Machine-learning estimates, not calculations

β-Ga2O3, Ge on Ga's site next to interstitial F
functional: estimated HSE06
remark: shallow levels aren't counted
transition level below conduction band (+2/+1): 3.97 eV

polar orthorhombic HfO2 (space group Pca21), complex of substitutional Sr on the Hf site and a single As atom replacing O at nearest-neighbour separation
functional: estimated HSE06
remark: shallow levels aren't counted
energy of the +5/+3 transition below the conduction band bottom: 4.64 eV

theta-Al2O3, one Na atom in place of a host Al atom with a single Re atom replacing Al as its nearest neighbour
functional: ML-predicted HSE06
remark: shallow levels aren't counted
energy of the -2/-3 transition below the conduction band bottom: 0.07 eV